Task: estimate the ML-HSE result for V on Cd's site in MgCdSe2 [I-42d] (remark: further charges may be stable).
Answer: trap level E_t − E_v (+/0) 1.58 eV

Q: What does ML-r²SCAN give for Er on top of ZnO(0001)?
A: The interface energy E_int is -7.10 J m⁻².

Q: What does ML-r²SCAN and HSE06 give for Ba2YCu2InO7 [P4/mmm]?
A: The low-frequency dielectric constant is 17.2.

Q: What does ML-r²SCAN give for amorphous Si83B17 oxynitride with 21% N (remark: a learned potential made the glass)?
A: The ε(0) is 4.41.

Task: estimate the ML-r²SCAN with HSE06 band edges result for Al on Pd's site in Ta2Pd3Se8 [Pbam] (in the growth that favours it most) (remark: further charges may be stable).
Answer: formation energy with the Fermi level at midgap 0.84 eV

Task: estimate the ML-r²SCAN+rVV10 result for AsCs2S5 [P-1, no. 2].
Answer: estimated band-gap energy 2.02 eV

Q: What does ML-r²SCAN+rVV10 give for amorphous 53.8SnO2-29.2ZrO2-11.1In2O3-5.8Al2O3 (mol%) (remark: a learned potential made the glass)?
A: The formation energy is -2.37 eV/atom.

Task: estimate the ML-r²SCAN result for Fe2Hf2MnSc6Sn2 [I4/mmm, no. 139].
Answer: bare plasma frequency ω_pl 2.53 eV

Q: What does ML-HSE06 with spin–orbit coupling give for InAs/MgS on Ge(001) (remark: this method failed a lab check)?
A: The valence band offset ΔE_v (positive if lower in the second layer) is 2.54 eV.

Q: What does ML-r²SCAN give for Sc3Nb3B8Te8Mo2 [R32]?
A: The bulk modulus is 48.7 GPa.

Q: What does ML-HSE06 with spin–orbit coupling give for Ni/Si0.59375Ge0.40625 on Si(110) (remark: this method failed a lab check)?
A: The valence band offset ΔE_v (positive if lower in the second layer) is -0.36 eV.

Task: estimate the ML-r²SCAN+rVV10 with HSE06 band edges result for monolayer WSi2N4 on CoSi2(110) (remark: this method failed a lab check).
Answer: Φ_Bn 1.78 eV